# Surrogate-model predictions for real and hypothetical materials (not simulated directly)

We ran ML-HSE06 hybrid DFT on Ca2LiO4Tl (I4/mmm, tetragonal) and found that its predicted energy band gap is 1.72 eV.

When ordered Y6Ta0.75Nb0.25O12 (Cm, monoclinic) is calculated with ML-r2SCAN meta-GGA (remark: without LO-TO splitting), the highest Γ-point phonon frequency is 794 cm⁻¹.

When amorphous Zr66Ti20Ta14 oxide is calculated with ML-r2SCAN+rVV10 (remark: a learned potential made the glass), the density (d) is 5.67 g cm⁻³.

When Br5HTl6 (C2/m, monoclinic) is calculated with ML-r2SCAN+rVV10, the hole eff. mass is 0.50 m_e.

When AgBaNiP (P4/nmm, tetragonal) is calculated with ML-r2SCAN meta-GGA, the predicted energy band gap is 0.00 eV.

We ran ML-r2SCAN+rVV10 on amorphous aluminum hafnium lanthanum oxynitride (Al0.44Hf0.31La0.25O1.084N0.381) (remark: a learned potential made the glass) and found that its E_form is -2.97 eV atom⁻¹.

When the (021) surface of HfSn2 (Cmcm) is calculated with an ML model of the study of adsorption in HSE06 (starting from r2SCAN+rVV10's structures), the HSE06-calculated oxygen adsorption energy ΔE_O is -1.39 eV.

We ran ML-DD-RSH-CAM on In on the Cd site in ordered CdTe0.5Se0.5 (P3m1, trigonal) (remark: further charges may be stable) and found that its ε(0/−1) − E_v is 1.80 eV.

When a vanadium vacancy defect in vanadyl arsenate (P4/n, tetragonal) is calculated with ML-r2SCAN+rVV10 with HSE06 band edges (remark: further charges may be stable), the ε(0/−1) − E_v is 1.84 eV.

When cesium metazirconate (Cmcm, orthorhombic) is calculated with ML-r2SCAN meta-GGA, the ε(0) is 13.6.

We ran ML-r2SCAN meta-GGA on CaIr4Ti (F-43m, cubic) and found that its plasma frequency is 2.98 eV.

We ran ML-r2SCAN with HSE06's shift on amorphous Ta0.63Ti0.29Bi0.08O2.27 (remark: a learned potential made the glass; this method failed a lab check) and found that its predicted E_g (Tauc) is 4.26 eV.

We ran ML-r2SCAN meta-GGA on SrPd2 (P4132) and found that its B_0 is 88 GPa.

We ran ML-HSE06 hybrid DFT on amorphous Te0.82Ga0.09Sb0.05Ge0.04 (remark: a learned potential made the glass) and found that its predicted band gap excluding tail states is 1.18 eV.

We ran ML-r2SCAN+U on the BaF6Mn (10-14) surface (R-3, rhombohedral) (from the bulk band edges) and found that its ionization potential (IP) is 9.40 eV.

We ran ML-r2SCAN+rVV10 with HSE06 band edges on ML MoSe2 on a RuO2(110) electrode (remark: this method failed a lab check) and found that its electron barrier height is 1.40 eV.